Estimated by a model fitted to DFT

At the ML-r2SCAN+rVV10 level, the P4_2/nmc Nb4O5(100)/P-4m2 InGaP2(112) [zincblende (110)] interface (remark: this method failed a lab check: work of separation) shows a work of separation of 2.32 J/m^2.